Estimated by a model fitted to DFT

- film of iridium(001) on ilmenite-structured magnesium titanate (10−14): surrogate r2SCAN+rVV10 (remark: this method failed a lab check: a work of adhesion's change between two substrates) interfacial cleavage energy 1.3 J m⁻²
- P4/mmm BaNb7O9(001) on Fddd Ag2SO4(001): surrogate r2SCAN+rVV10 (remark: this method failed a lab check: work of separation) work of separation (WoS) 1.1 J m⁻²
- ruthenium(10-10) (P63/mmc) deposited on chromium monoboride (010) (Cmcm): surrogate r2SCAN+rVV10 work of separation (WoS) 5.5 J m⁻²
- hafnium monosilicide (001) (Pnma) deposited on strontium zinc oxide (100) (Pnma): surrogate r2SCAN+rVV10 (remark: this method failed a lab check: work of separation) work of separation (WoS) 1.1 J m⁻²
- PrCd(110) (Pm-3m) deposited on ruthenium dioxide (100) (P42/mnm): surrogate r2SCAN+rVV10 work of separation (WoS) 4.1 J m⁻²
- PtSn2(111) (Fm-3m) deposited on nickel germanide (101) (Pnma): surrogate r2SCAN+rVV10 work of separation (WoS) 1.7 J m⁻²
- yttrium monoselenide (100) (Fm-3m) deposited on dititanium oxide (01-11) (P-3m1): surrogate r2SCAN+rVV10 work of separation (WoS) 1.4 J m⁻²
- Pbcn Mo2C(010) on P6/mmm TiB2(0001): surrogate r2SCAN+rVV10 work of separation (WoS) 5.4 J m⁻²
- film of nickel(111) on fluorite-structured strontium fluoride (110): surrogate r2SCAN+rVV10 (remark: this method failed a lab check: a work of adhesion's change between two substrates) interfacial cleavage energy 0.5 J m⁻²
- P6/mmm BaAg5(10-10) on P3121 Te(10-10): surrogate r2SCAN+rVV10 (remark: this method failed a lab check: work of separation) work of separation (WoS) 1.6 J m⁻²
- Au(111) on Si-ended V3Si(111) (A15 structure): surrogate r2SCAN+rVV10 (remark: this method has passed no lab check, and failed one on pairs that react) interfacial cleavage energy 2.9 J m⁻²
- Sr2Nb5O9(001) (P4/mmm) deposited on barium orthovanadate (0001) (R-3m): surrogate r2SCAN+rVV10 (remark: this method failed a lab check: work of separation) work of separation (WoS) 0.9 J m⁻²
- diniobium carbide (100) (Pnma) deposited on NbGa3(101) (I4/mmm): surrogate r2SCAN+rVV10 work of separation (WoS) 3.6 J m⁻²
- NbAu2(10-10) (P6/mmm) deposited on SrGa4O7(001) (C2/c): surrogate r2SCAN+rVV10 (remark: this method failed a lab check: work of separation) work of separation (WoS) 2.8 J m⁻²
- film of aluminum(111) on calcite-structured calcium carbonate (10−14): surrogate r2SCAN+rVV10 (remark: this method failed a lab check: a work of adhesion's change between two substrates) interfacial cleavage energy 0.6 J m⁻²
- CuZn(110) on BN(110) (zinc blende structure): surrogate r2SCAN+rVV10 (remark: this method failed its lab check) interfacial cleavage energy 1.1 J m⁻²
- copper dialuminide (211) (I4/mcm) deposited on CdZnTe2(100) (P-4m2) [zincblende (110)]: surrogate r2SCAN+rVV10 (remark: this method failed a lab check: work of separation) work of separation (WoS) 0.8 J m⁻²
- Ir3Ge7(100) (Im-3m) deposited on HfIr3(100) (Pm-3m): surrogate r2SCAN+rVV10 work of separation (WoS) 4.3 J m⁻²
- LaCu2(10-11) (P6/mmm) deposited on strontium hydride bromide (001) (P4/nmm): surrogate r2SCAN+rVV10 (remark: this method failed a lab check: work of separation) work of separation (WoS) 0.3 J m⁻²
- P63/mmc Cd(10-10) on Pnma YFeO3(110): surrogate r2SCAN+rVV10 (remark: this method failed a lab check: work of separation) work of separation (WoS) 1 J m⁻²
- copper(100) (Fm-3m) deposited on sodium chloride (100) (Fm-3m): surrogate r2SCAN+rVV10 (remark: this method failed a lab check: work of separation) work of separation (WoS) 0.4 J m⁻²
- cesium(100) (Im-3m) deposited on PrHg(100) (Pm-3m): surrogate r2SCAN+rVV10 work of separation (WoS) 0.7 J m⁻²
- BaMoO3(100) (Pm-3m) deposited on NbAu2(11-20) (P6/mmm): surrogate r2SCAN+rVV10 work of separation (WoS) 2.3 J m⁻²
- Fd-3m NdMg2(111) on R-3m Y2C(0001): surrogate r2SCAN+rVV10 work of separation (WoS) 1.8 J m⁻²